Estimates for ideal, clean interfaces

monoclinic MoO$_2$ (010)/AgBr (110); ML-estimated r2SCAN+rVV10 (remark: this method failed a lab check: work of separation); work of interfacial separation 0.5 J/m²
Cu (111)/VNi$_3$ (001); ML-estimated r2SCAN+rVV10; work of interfacial separation 4.04 J/m²
Al$_4$C$_3$ (0001)/GaAsO$_4$ (0001); ML-estimated r2SCAN+rVV10; work of interfacial separation 1.25 J/m²
Cmmm Ta5B6(111) on Fm-3m ErAs(100); ML-estimated r2SCAN+rVV10; work of interfacial separation 2.28 J/m²
CrB (010)/Tl (10$\bar{1}$1); ML-estimated r2SCAN+rVV10; work of interfacial separation 2.13 J/m²
SrPd$_2$ (111)/ZrMo$_2$ (111); ML-estimated r2SCAN+rVV10; work of interfacial separation 3.75 J/m²
Ir (100)/CaHCl (001); ML-estimated r2SCAN+rVV10 (remark: this method failed a lab check: work of separation); work of interfacial separation 0.74 J/m²
TiC (100)/LaGa$_2$ (10$\bar{1}$2); ML-estimated r2SCAN+rVV10; work of interfacial separation 2.09 J/m²
Sm (0001)/Ta$_2$C (0001); ML-estimated r2SCAN+rVV10; work of interfacial separation 3.4 J/m²
P-3m1 PtSe2(0001) on F-43m GaN(111)A; ML-estimated r2SCAN+rVV10 (remark: this method failed a lab check: work of separation); work of interfacial separation 1.34 J/m²
Co$_2$FeAl (110)/Rb$_2$O (111); ML-estimated r2SCAN+rVV10 (remark: this method failed a lab check: work of separation); work of interfacial separation 0.61 J/m²
Re (0001)/TaIr$_3$ (100); ML-estimated r2SCAN+rVV10; work of interfacial separation 5.88 J/m²
CaGeN$_2$ (001)/ZnAl$_2$O$_4$ (100); ML-estimated r2SCAN+rVV10; work of interfacial separation 3.35 J/m²
Im-3m Na(110) on I4/m Nb21S8(110); ML-estimated r2SCAN+rVV10; work of interfacial separation 1.2 J/m²
Zn (0001) in contact with tetragonal zirconia-type HfO$_2$ (001); ML-estimated r2SCAN+rVV10 (remark: this method failed a lab check: a work of adhesion's change between two substrates); work of separation (WoS) 0.45 J/m²
PdP$_2$O$_6$ (010)/AlSb (110); ML-estimated r2SCAN+rVV10; work of interfacial separation 0.89 J/m²